At the ML-r2SCAN level, amorphous silicon strontium oxide (Si0.57Sr0.43O1.57) (remark: a learned potential made the glass) shows an estimated band gap including tail states of 4.28 eV.

At the ML-HSE06 level, amorphous Sb97Sc3 oxide (remark: a learned potential made the glass) shows an estimated band gap including tail states of 3.41 eV.

At the ML-HSE06 level, amorphous Si49Mg35Sc16 oxide (remark: a learned potential made the glass) shows an estimated band gap including tail states of 5.56 eV.

According to ML-r2SCAN, amorphous Al52Si43La5 oxynitride with 15% N (remark: a learned potential made the glass) has an estimated band gap including tail states of 3.51 eV.

According to ML-HSE06, amorphous S-Se-As-Ga-Sb (25 at.% Se, 19 at.% As, 8 at.% Ga and 7 at.% Sb, balance S) (remark: a learned potential made the glass) has an estimated electronic gap not counting tail states of 2.15 eV.

At the ML-r2SCAN level, amorphous TaSiAlON (18.7 at.% Ta, 9.8 at.% Si, 3.2 at.% Al, 62.9 at.% O and 5.5 at.% N) (remark: a learned potential made the glass) shows an estimated band gap including tail states of 3.20 eV.

At the ML-r2SCAN level, amorphous Mg53Si35Ti12 oxide (remark: a learned potential made the glass) shows an estimated band gap including tail states of 3.35 eV.

According to ML-HSE06, amorphous silicon yttrium strontium titanium oxide (Si0.46Y0.44Sr0.07Ti0.03O1.71) (remark: a learned potential made the glass) has an estimated band gap including tail states of 5.09 eV.

At the ML-HSE06 level, amorphous magnesium silicon lanthanum oxide (Mg0.47Si0.45La0.08O1.49) (remark: a learned potential made the glass) shows an estimated band gap including tail states of 5.48 eV.

At the ML-HSE06 level, amorphous S-As-Si (25 at.% As and 3 at.% Si, balance S) (remark: a learned potential made the glass) shows an estimated electronic gap not counting tail states of 2.88 eV.

At the ML-r2SCAN+D3 level, amorphous Se-Sb-As (19 at.% Sb and 14 at.% As, balance Se) (remark: a learned potential made the glass) shows an estimated electronic gap not counting tail states of 1.28 eV.

At the ML-HSE06 level, amorphous SiAlLaON (26.1 at.% Si, 7.3 at.% Al, 5 at.% La, 43.8 at.% O and 17.9 at.% N) (remark: a learned potential made the glass) shows an estimated band gap including tail states of 4.50 eV.

According to ML-HSE06, amorphous Si57Mg39Sc4 oxide (remark: a learned potential made the glass) has an estimated band gap including tail states of 5.53 eV.

According to ML-r2SCAN, amorphous Y43Si35Al22 oxide (remark: a learned potential made the glass) has an estimated band gap including tail states of 4.55 eV.

At the ML-r2SCAN level, amorphous silicon tantalum oxide (Si0.54Ta0.46O2.23) (remark: a learned potential made the glass) shows an estimated band gap including tail states of 4.02 eV.

According to ML-HSE06, amorphous S-Ge-As (32 at.% Ge and 28 at.% As, balance S) (remark: a learned potential made the glass) has an estimated electronic gap not counting tail states of 2.02 eV.

At the ML-r2SCAN+D3 level, amorphous S-Ge-Sb (13 at.% Ge and 6 at.% Sb, balance S) (remark: a learned potential made the glass) shows an estimated electronic gap not counting tail states of 2.19 eV.

According to ML-r2SCAN, amorphous Ga82Ta18 oxynitride with 29% N (remark: a learned potential made the glass) has an estimated band gap including tail states of 2.67 eV.

At the ML-HSE06 level, amorphous lanthanum strontium silicon oxide (La0.52Sr0.32Si0.16O1.42) (remark: a learned potential made the glass) shows an estimated band gap including tail states of 4.74 eV.

At the ML-r2SCAN+D3 level, amorphous Se-S-Sb-Ge (34 at.% S, 17 at.% Sb and 13 at.% Ge, balance Se) (remark: a learned potential made the glass) shows an estimated electronic gap not counting tail states of 1.77 eV.

At the ML-HSE06 level, amorphous Te-Si-Sb (22 at.% Si and 8 at.% Sb, balance Te) (remark: a learned potential made the glass) shows an estimated electronic gap not counting tail states of 1.57 eV.

According to ML-HSE06, amorphous Se-S-Ge (24 at.% S and 16 at.% Ge, balance Se) (remark: a learned potential made the glass) has an estimated electronic gap not counting tail states of 2.55 eV.

According to ML-r2SCAN, amorphous tantalum titanium oxide (Ta0.54Ti0.46O2.27) (remark: a learned potential made the glass) has an estimated band gap including tail states of 3.10 eV.

At the ML-r2SCAN level, amorphous aluminum silicon tantalum oxide (Al0.68Si0.22Ta0.1O1.71) (remark: a learned potential made the glass) shows an estimated band gap including tail states of 4.07 eV.